Machine-learning estimates, not calculations

| Compound | Method | Remark | Work of separation [J/m2] |
|---|---|---|---|
| tetragonal WB(001) grown on orthorhombic Pd3S(001) | ML-estimated r2SCAN+rVV10 | - | 2.75 |
| Zr(0001)/MoB2(01−12) | ML-estimated r2SCAN+rVV10 | this method has passed no lab check, and failed one on pairs that react | 4.75 |
| Al(001)/Sc2O3(110) | ML-estimated r2SCAN+rVV10 | this method failed a lab check: a work of adhesion's change between two substrates | 1.1 |
| tetragonal MgF2(100) grown on zircon-type TbPO4(100) | ML-estimated r2SCAN+rVV10 | - | 0.84 |
| cubic Rb2S(110) grown on hexagonal ZnO(10-10) | ML-estimated r2SCAN+rVV10 | - | 1.1 |
| α-Pt2Si(100) grown on hexagonal Zr(10-11) | ML-estimated r2SCAN+rVV10 | - | 4.32 |
| Pt(111)/SrMoO3(110) | ML-estimated r2SCAN+rVV10 | this method has passed no lab check, and failed one on pairs that react | 2 |
| tetragonal Cu2CdSnS4(001) grown on tetragonal AgLaOS(102) | ML-estimated r2SCAN+rVV10 | - | 0.72 |
| tetragonal Pd4Se(100) grown on B2 TbMg(110) | ML-estimated r2SCAN+rVV10 | - | 3.8 |
| orthorhombic AuSn4(110) grown on cubic BaSnO3(100) | ML-estimated r2SCAN+rVV10 | this method failed a lab check: work of separation | 1.18 |
| β-WP2(010) grown on L12 CuAu3(111) | ML-estimated r2SCAN+rVV10 | - | 1.76 |
| P63/mmc Mg(0001) on I41/a BaWO4(112) | ML-estimated r2SCAN+rVV10 | this method failed a lab check: work of separation | 0.54 |
| cubic Ir(111) grown on orthorhombic YGe(010) | ML-estimated r2SCAN+rVV10 | - | 3.91 |
| Fe(110)/CaO(110) | ML-estimated r2SCAN+rVV10 | this method failed a lab check: a work of adhesion's change between two substrates | 1.78 |
| body-centered tetragonal In(101) grown on rhombohedral GaF3(10-14) | ML-estimated r2SCAN+rVV10 | this method failed a lab check: work of separation | 0.54 |
| cubic Laves phase NdPt2(110) grown on trigonal Ta2C(0001) | ML-estimated r2SCAN+rVV10 | - | 4.34 |
| orthorhombic Ca3SiO(100) grown on tetragonal Si3Ge(112) [diamond structure (110)] | ML-estimated r2SCAN+rVV10 | - | 1.76 |
| orthorhombic BaAg2(112) grown on tetragonal Sn(110) | ML-estimated r2SCAN+rVV10 | - | 1.43 |
| hexagonal HfB2(10-11) grown on orthorhombic SrZnO2(100) | ML-estimated r2SCAN+rVV10 | this method failed a lab check: work of separation | 1.46 |
| P63/mmc Be(10-10) on P63/mmc Co(10-11) | ML-estimated r2SCAN+rVV10 | - | 4.43 |
| cubic Ir(110) grown on orthorhombic V6Si5(010) | ML-estimated r2SCAN+rVV10 | - | 5.55 |
| rhombohedral Ni3C(10-14) grown on β-ZrMo2O8(001) | ML-estimated r2SCAN+rVV10 | this method failed a lab check: work of separation | 1.66 |
| rhombohedral Ni3C(01-12) grown on rhombohedral Fe2O3(0001) | ML-estimated r2SCAN+rVV10 | this method failed a lab check: work of separation | 2.85 |
| scheelite-type HfGeO4(112) grown on tetragonal AgAuF4(110) | ML-estimated r2SCAN+rVV10 | - | 0.66 |
| L10 NbIr(101) grown on orthorhombic BeSiN2(100) | ML-estimated r2SCAN+rVV10 | this method failed a lab check: work of separation | 3.99 |
| rock-salt PaN(111) grown on β′-TaRu(101) | ML-estimated r2SCAN+rVV10 | - | 4.12 |
| fcc Pb(100) grown on orthorhombic CaTiO3(010) | ML-estimated r2SCAN+rVV10 | this method failed a lab check: work of separation | 0.54 |
| cubic Nb3Ge(100) grown on pyrochlore Bi2Ru2O7(111) | ML-estimated r2SCAN+rVV10 | - | 4.04 |
| Fm-3m NiSi2(110) on Im-3m Nb(110) | ML-estimated r2SCAN+rVV10 | - | 3.99 |
| cubic SrTl(110) grown on D03 Fe3Al(110) | ML-estimated r2SCAN+rVV10 | - | 2.24 |
| tetragonal CuAu(110) grown on monoclinic AsS2(100) | ML-estimated r2SCAN+rVV10 | this method failed a lab check: work of separation | 0.95 |
| monoclinic SrNb2O6(011) grown on tetragonal PbTiO3(100) | ML-estimated r2SCAN+rVV10 | - | 1.27 |